Estimates, from a fitted model

# ML-estimated bandgap [electron-volts]; ML-estimated dielectric constant; ML-estimated thermal conductivity [W/(m K)]; ML-estimated volume per atom V₀ [Å^3]
ZnAg$_2$SiSe$_4$, 2.36, 9.1, 0.426, 24
NaBr0.96Cl0.04, 6.95, 6.2, 2.14, 27
Ru$_{0.94}$La$_{0.06}$Se$_2$, 0.83, 20.5, 6.5, 18.0
Ge$_{0.32}$TePb$_{0.68}$, 0.38, 234, 1.02, 31
NdBiSe$_2$O, 0.73, 71, 1.42, 24
Rb$_{1.7}$K$_{0.3}$VAgS$_4$, 1.78, 8.2, 0.77, 28
InAgTeO, 0.84, 24.2, 2.01, 20
CsZn0.04W1.96O6, 2.88, 26.2, 2.04, 15.5
Ga$_4$GeTe$_4$, 1.38, 14.3, 1.71, 28
BaSbSe$_3$Ag, 1.57, 20.5, 0.437, 28
Rb0.2K0.8ScS2, 3.10, 12.8, 3.00, 23
Sr$_{0.85}$Ca$_{0.15}$Si$_6$N$_8$, 3.75, 12.1, 8.6, 11.6
RbNb$_3$O$_8$, 3.61, 35.2, 1.88, 15.2
Rb$_3$NbTe$_4$, 1.83, 8.1, 0.75, 42
Si$_{0.4}$Sn$_{0.6}$S$_2$, 2.78, 9.6, 2.28, 24
Pr$_2$SnTe$_5$, 0.27, 27.6, 0.96, 31
K$_3$InS$_3$, 3.10, 8.0, 1.24, 30
In$_{1.63}$Cu$_{0.37}$Se$_{2.5}$, 1.10, 11.6, 2.35, 27
Ba3Dy2(PO4)4 [Pbcn], 6.79, 10.1, 1.57, 14.1
Cs2KEu0.8Sn0.2Cl6, 2.81, 6.3, 0.79, 35
LiH4C2S2BrO2, 3.44, 4.67, 1.50, 14.3
Zn$_{1.1}$Fe$_{1.8}$Ge$_{0.085}$Zr$_{0.015}$O$_4$, 2.07, 15.3, 6.7, 10.7
Rb$_{0.04}$Ag$_{0.96}$O, 0.98, 21.2, 2.49, 13.8
Al$_{0.93}$Ga$_{0.07}$AgTe$_2$, 2.13, 9.1, 1.05, 30
MgHfO3, 6.42, 16.1, 7.2, 11.1
Sr3Li6Ag4Ge5S18, 2.69, 10.5, 0.62, 21
CaSmCoO$_4$, 2.07, 17.8, 3.12, 12.0
HfCr$_2$Cu$_2$Se$_5$, 0.75, 17.9, 1.30, 19.8
Hg$_{0.3}$Zn$_{0.7}$Te, 1.15, 12.3, 1.49, 29
Sr$_{0.1}$Ba$_{0.9}$O [Fm$\bar{3}$m, #225], 4.18, 46.1, 1.30, 21
CsNa$_{0.1}$K$_{1.9}$Sb [Fm$\bar{3}$m, #225], 1.08, 14.2, 0.50, 40
SrY$_2$S$_4$, 3.04, 13.3, 2.23, 24